Learned estimates of DFT results for known or invented materials (not first-principles results):

CaAs$_{2}$Se$_{4}$ [No. 15] / ML-HSE06 + SOC / hole effective mass 1.1 mₑ
KBa$_{6}$Ca$_{2}$Mg$_{9}$Br$_{24}$F$_{12}$ [No. 5] / ML-r2SCAN+U / elastic shear modulus 15 GPa